Estimates for ideal, clean interfaces

According to ML-r2SCAN+rVV10, a cerium (111) coating on Al-terminated Ti<sub>2</sub>AlN (0001) (remark: this method has passed no lab check, and failed one on pairs that react) has an ideal work of separation (W<sub>sep</sub>) of 2.53 J/m^2.